Estimates for ideal, clean interfaces

{"compound": "SrAgP(10-10) [P63/mmc] on a PtGeSe(010) [Pca21] substrate", "method": "ML-predicted r2SCAN+rVV10", "ideal work of separation (W_sep) [J m-2]": 0.9}
{"compound": "R-3m NaTmS2(10-14) on Pnma SrHfO3(010)", "method": "ML-predicted r2SCAN+rVV10", "ideal work of separation (W_sep) [J m-2]": 1.6}